Estimates, from a fitted model

For each compound: ML-estimated dielectric constant; ML-estimated fundamental gap [electronvolts]
Y<sub>2</sub>Nb<sub>2</sub>O<sub>6.91</sub> | 30 1.34
HfGe<sub>3</sub>CdO<sub>9</sub> | 9 4.86
Rb<sub>3</sub>HPtS<sub>2</sub>Cl<sub>2</sub>N<sub>6</sub> | 6.1 2.80
V<sub>4</sub>TbCsO<sub>12</sub> | 12 2.51
Pt<sub>2</sub>Ta<sub>2</sub>Dy<sub>2</sub>Tb<sub>2</sub>O<sub>15</sub> | 18 2.48
Cu<sub>0.36</sub>Fe<sub>0.64</sub>O | 17 1.22
MoV<sub>2</sub>O<sub>4</sub>F<sub>8</sub> | 6.6 3.09
ZnBiO<sub>3</sub> (C2/c, monoclinic) | 27 1.80
calcium bromide chloride (Pnma, orthorhombic) | 6.9 6.84
Bi<sub>3</sub>Fe<sub>2</sub>Ga<sub>3</sub>O<sub>12</sub> | 20 2.11
Ca<sub>3</sub>GeI<sub>2</sub>O<sub>4</sub> | 8 4.56
VEuSe<sub>4</sub> | 14 0.73
CaSr<sub>3</sub>Sb<sub>2</sub>O<sub>9</sub> | 14 4.17
Mo<sub>3</sub>Zn<sub>3</sub>H<sub>14</sub>N<sub>2</sub>O<sub>16</sub> | 6.3 3.79
Dy2W2O7 | 19 0.40
FeK<sub>3</sub>F<sub>6</sub> (P2<sub>1</sub>, monoclinic) | 6.7 3.98
Al<sub>2</sub>La<sub>2</sub>K<sub>2</sub>O<sub>7</sub> | 15 5.55
Ba1.75Ca0.25DyPY0.018O6.04 | 17 5.91
H<sub>0.18</sub>ClF<sub>2.82</sub> | 3.7 4.15
SrNd2O4 | 22 4.87
FeYLu<sub>2</sub>O<sub>6</sub> | 18 2.43
MoAgCrGdO<sub>8</sub> | 12 2.18
SnZr<sub>3</sub>O<sub>8</sub> | 22 5.00
CsCuN | 10 1.45
palladium dinitrate | 4.6 2.23
strontium bromoiodide | 9 5.54
Mo<sub>4</sub>Nb<sub>3</sub>RbO<sub>16</sub> | 27 1.32
Co0.03Sn0.97F2 (P212121) | 14 3.93
AlYS<sub>3</sub> | 13 3.26
Dy2GaCoO6 | 16 2.53
MoYBrO<sub>4</sub> | 10 2.86
YSiNbO<sub>6</sub> | 17 4.16